# Values estimated by a neural network for possibly hypothetical materials

Calculations on amorphous Zn56W33In11 oxide with ML-r2SCAN+rVV10 (remark: a learned potential made the glass) yield a material density of 6.15 g/cm³.
Calculations on amorphous Sb44Ge29Se27 with ML-r2SCAN+rVV10 (remark: a learned potential made the glass) yield a material density of 5.50 g/cm³.